Properties predicted by machine learning for known or invented materials (not simulated directly)

When amorphous Si69Y31 oxynitride with 40% N is calculated with ML-r2SCAN+rVV10 (remark: a learned potential made the glass), the formation energy is -2.45 eV/atom.

We ran ML-r2SCAN+rVV10 on Y (0001) on YF₃ (111) (remark: this method failed a lab check) and found that its work of separation is 1.21 J/m².

We ran ML-r2SCAN+rVV10 on orthorhombic Bi₂S₃ (100)/tetragonal CuGaSe₂ (101) (remark: this method failed a lab check) and found that its work of separation is 0.36 J/m².

We ran ML-HSE06+SOC on the junction between Ge and Si₁₋ₓGeₓ (x = 0.125) grown on Ge₀.₉Sn₀.₁(001) (remark: this method failed a lab check) and found that its electron barrier from the first layer into the second is -0.62 eV.

When Rh₄Au₅Mo₄ in No. 12 is calculated with ML-r2SCAN meta-GGA, the formation energy is -0.06 eV per atom.

When CuZn (110) on MoN-terminated MoN (11−20) is calculated with ML-r2SCAN+rVV10 (remark: this method failed a lab check), the work of separation is 2.68 J/m².

We ran ML-r2SCAN meta-GGA on Sr₂Pb₃C₅O₁₅ in No. 1 and found that its mean lattice thermal conductivity with one isotope of each element at 300 K by the Boltzmann equation in r2SCAN is 0.80 W/(m K).

We ran ML-DFT (PBEsol) on YBi(1 0 0) surface in No. 225 and found that its work function is 4.01 eV.

We ran ML-r2SCAN with HSE06 band edges on Zr3Ir on diamond(001) (remark: this method failed a lab check) and found that its electron barrier is 3.97 eV.

We ran ML-r2SCAN meta-GGA on LaMg₃P₃(01-12) surface in No. 148 and found that its ionization energy is 4.44 eV.

When magnesium on the copper site in CuAlO₂ in No. 166 is calculated with ML-HSE06 hybrid DFT (remark: further charges may be stable), the transition level above valence band (0/-1) is 3.28 eV.

When Pb₂Ge(SO₃)₄ in No. 14 is calculated with ML-r2SCAN meta-GGA, the electron effective mass is 1.83 electron masses.

When Fm-3m Ag(110) on Fm-3m ScN(100) is calculated with ML-r2SCAN+rVV10 with HSE06 band edges (remark: this method failed a lab check), the electron barrier is -0.03 eV.

We ran ML-r2SCAN+rVV10 on Ga (010) on CaMoO₄ (112) (remark: this method failed a lab check) and found that its work of separation is 0.62 J/m².

When BaBiCuSe₃(1 3 0) surface in No. 62 is calculated with an ML model of the study of adsorption in HSE06 (starting from r2SCAN+rVV10's structures), the adsorption energy of O by HSE06 is 1.80 eV.

We ran ML-r2SCAN, quasi-harmonic to first order on Ba₇TaFeIr₇ in No. 139 and found that its mean linear thermal expansion at 300 K by r2SCAN is 12.3 10⁻⁶/K.

We ran ML-r2SCAN meta-GGA on the (001) surface of Nb3W in Cmme and found that its work function is 4.59 eV.

We ran ML-r2SCAN+U on the Cu–Mn antisite pair in Cu₃Mn₃O₈ in No. 96 (charge: 0) and found that its energy to exchange two nearby atoms is 0.81 eV.

When a dilute Y solute in Rh in Fm-3m is calculated with ML-r2SCAN meta-GGA, the heat of solution from its element is -1.12 eV.

We ran ML-r2SCAN meta-GGA on K(HF)(H₂SbO₄) in No. 61 and found that its electron effective mass is 0.58 electron masses.

We ran an ML model of a dielectric-dependent hybrid+SOC on BaHf0.75Ti0.25O3/Ba0.5Sr0.5TiO3 on Ba0.5Pb0.5Hf0.25Sn0.75O3(001) (remark: this method failed a lab check) and found that its electron barrier from the first layer into the second is -0.81 eV.

We ran ML-r2SCAN+rVV10 on In21Ga3Te28 in P21/m (at 300 K) and found that its isotopically pure lattice thermal conductivity is 0.55 W/(m K).

We ran ML-r2SCAN+rVV10 on amorphous La87Zr7Hf6 oxide (remark: a learned potential made the glass) and found that its formation energy is -3.69 eV/atom.

We ran an ML model of the study of adsorption in HSE06 (starting from r2SCAN's structures) on TiU₆Mo₃(1 0 -2) surface in No. 11 and found that its adsorption energy of H by HSE06 is -0.92 eV.